ZnInPSe (space group P3m1) | ML-r²SCAN+rVV10 | predicted band gap Eg: 1.21 eV
CaScPd2 (space group P4/mmm) | ML-r2SCAN | intrinsic resistivity at 300 K: 8.9 μΩ-cm
junction between KSb0.75Ta0.25O3 and BiScO3 on a (001) KTaO3 substrate | an ML model of a dielectric-dependent hybrid + spin-orbit coupling (remark: this method failed a lab check) | CBO (BiScO3 relative to KTa0.25Sb0.75O3): 1.97 eV
Sc4Ir8GaCu2Sn (space group P4/mmm) | ML-PBEsol | bulk modulus B0: 216 GPa
Zn4TeS3 (space group R3m) | ML-r2SCAN | predicted band gap Eg: 0.66 eV
Fe–W–B glass (70 at.% Fe, 7 at.% W and 23 at.% B) | ML-r2SCAN (remark: a learned potential made the glass) | density: 8.53 g/cm³
KAgSe (space group Pnma), Ag_{i} | ML-HSE06 (remark: further charges may be stable) | (0/+) thermodynamic transition level above the valence band edge: 1.93 eV
two-layer NbAgAs2Se6 | ML-r²SCAN+rVV10 (remark: this method failed a lab check) | ideal work of separation: 0.309 J m-2
junction between In0.5Al0.0625Ga0.4375As and Al0.375In0.625As on a (001) GaSb substrate | ML-HSE06 + spin-orbit coupling (remark: this method failed a lab check) | VBO (In0.5Al0.0625Ga0.4375As relative to In0.625Al0.375As): 0.20 eV
amorphous ZnSnGaOx (Zn:Sn:Ga = 68:27:5) | ML-r2SCAN (remark: a learned potential made the glass) | static relative permittivity εr: 14.0
Zr3NbRu2 (space group P4/mmm) | ML-r2SCAN | predicted band gap Eg: 0.00 eV
C13H20BrNO4 (space group P-1) | ML-r²SCAN+rVV10 | shear modulus: 5.4 GPa
Y3Ru2Au (space group P4/mmm) | ML-r2SCAN | bulk modulus B0: 108 GPa
junction between AlSb and Al0.5In0.5P on a (001) GaAs substrate | ML-HSE06 + spin-orbit coupling (remark: this method failed a lab check) | VBO (AlSb relative to In0.5Al0.5P): 1.45 eV
MgZrN2 (space group P3m1), N_{Zr} | ML-DD-RSH-CAM (remark: further charges may be stable) | (-/0) thermodynamic transition level above the valence band edge: 2.02 eV
Fe–β-Ga2O3(-201) interface | ML-r2SCAN | specific interfacial energy: 3.32 J m-2
amorphous Ti85Ta8Ge7 oxide | ML-r²SCAN+rVV10 (remark: a learned potential made the glass) | density: 4.37 g/cm³
Na2TaNbO4 (space group Pmma), H_{i} | an ML model of the study of a defect (r²SCAN+rVV10, against HSE06's band edges) (remark: further charges may be stable) | formation energy of the defect with the Fermi level at mid-gap, under growth conditions that favour it: 2.69 eV
BeAl2SiN4 (space group I-42m), temperature: 300 | ML-r2SCAN | average lattice thermal conductivity κL at 300 K without isotope scattering (Boltzmann transport equation, r2SCAN): 124 W/m-K
AgGaIr (space group P3m1) | ML-r2SCAN | Drude plasma energy ħΩ_p: 6.15 eV
Ti13Fe2BiRu5 (space group Pm) | ML-r²SCAN+rVV10 | formation energy per atom: -0.40 eV/atom
Au–AlGaSb2(001) interface | ML-r2SCAN | specific interfacial energy: -0.02 J m-2
K2TeI6 (space group P2_1/c), Ba_{K} | ML-DD-RSH-CAM (remark: further charges may be stable) | (-/0) thermodynamic transition level above the valence band edge: 2.24 eV
KNaBa2S3 (space group R3m) | ML-r²SCAN+rVV10 | formation energy per atom: -1.94 eV/atom
amorphous aluminum lanthanum oxide (Al0.91La0.09O1.5) | ML-r²SCAN+rVV10 (remark: a learned potential made the glass) | Young's modulus (Y): 141 GPa
junction between β-Al0.5In0.25Ga1.25O3 and β-In0.5Al0.5GaO3 on a (010) β-Sc2O3 substrate | an ML model of a dielectric-dependent hybrid + spin-orbit coupling (remark: this method failed a lab check) | CBO (β-Al0.5In0.5GaO3 relative to β-Al0.5In0.25Ga1.25O3): -0.32 eV
Sc2HAl4 (space group I4/mcm) | ML-r2SCAN | predicted band gap Eg: 0.00 eV
Ca3Ga2Si2GeO12 (space group Ia-3d) | ML-r²SCAN+U and HSE06 | ion-clamped dielectric constant: 3.24
LiHgP (space group P4/nmm), (001) surface | ML-r²SCAN+rVV10 | ionization potential (IP): 4.33 eV
Ag3InBi2 (space group Cmcm) | ML-r²SCAN+rVV10 | bulk modulus B0: 69 GPa
Tm2Te2Se (space group R-3m) | ML-r2SCAN | static εr: 15.8
Ti4P3–ZnS(001) interface | ML-r2SCAN | specific interfacial energy: 0.34 J m-2